Estimated by a model fitted to DFT

ML-predicted r2SCAN+rVV10 gives D03 Fe3Al (100) on a tetragonal WSi2 (101) substrate a work of separation (WoS) of 4.12 J m-2.

ML-predicted r2SCAN+rVV10 gives Im-3m K(100) on Fm-3m Pt(110) a work of separation (WoS) of 2.12 J m-2.

ML-predicted r2SCAN+rVV10 predicts that I4/mcm Co2B(110) on Cmcm ZrSi2(010) has a work of separation (WoS) of 5.08 J m-2.

ML-predicted r2SCAN+rVV10 gives tetragonal Bi2O2Se (103) on a sulvanite-type Cu3TaTe4 (110) substrate a work of separation (WoS) of 0.6 J m-2.

ML-predicted r2SCAN+rVV10 predicts that tetragonal Zr5Te4 (100) on a cubic SiC2N4 (110) substrate (remark: this method failed a lab check: work of separation) has a work of separation (WoS) of 0.7 J m-2.

ML-predicted r2SCAN+rVV10 predicts that P63/mcm Zr5Al3C(0001) on P63/mmc Re(0001) has a work of separation (WoS) of 4.41 J m-2.

ML-predicted r2SCAN+rVV10 predicts that rutile IrO2 (101) on an orthorhombic PdGe (011) substrate has a work of separation (WoS) of 1.88 J m-2.

ML-predicted r2SCAN+rVV10 predicts that rutile RuO2 (110) on a tetragonal InGaSb2 (100) [zincblende (110)] substrate (remark: this method failed a lab check: work of separation) has a work of separation (WoS) of 1.44 J m-2.

ML-predicted r2SCAN+rVV10 predicts that rhombohedral Ti8C5 (01-12) on a cubic LuS (100) substrate has a work of separation (WoS) of 1.55 J m-2.

ML-predicted r2SCAN+rVV10 predicts that P63/mmc Nb4AlC3(0001) on R-3m AgScO2(11-20) (remark: this method failed a lab check: work of separation) has a work of separation (WoS) of 2.82 J m-2.

ML-predicted r2SCAN+rVV10 gives Fd-3m LiZn(111) on Fm-3m K2PtCl6(111) (remark: this method failed a lab check: work of separation) a work of separation (WoS) of 1.26 J m-2.

ML-predicted r2SCAN+rVV10 predicts that orthorhombic Nb3B4 (001) on a cubic LaMg2 (111) substrate has a work of separation (WoS) of 2.78 J m-2.

ML-predicted r2SCAN+rVV10 predicts that tetragonal V8N (100) on an orthorhombic LaRh (010) substrate has a work of separation (WoS) of 2.91 J m-2.

ML-predicted r2SCAN+rVV10 predicts that Pnnm PtGe2(010) on P63/mmc Ti(0001) has a work of separation (WoS) of 3.51 J m-2.

ML-predicted r2SCAN+rVV10 gives body-centered tetragonal In (101) on a hexagonal Tm (10-11) substrate a work of separation (WoS) of 2.33 J m-2.

ML-predicted r2SCAN+rVV10 gives trigonal Sm2O2Se (01-11) on an orthorhombic SrCO3 (001) substrate a work of separation (WoS) of 0.56 J m-2.